formula, space group, functional, remark, highest zone-center phonon frequency [cm-1]
YSr2TeO6, "P2_1/c, #14", ML-r2SCAN, without LO-TO splitting, 699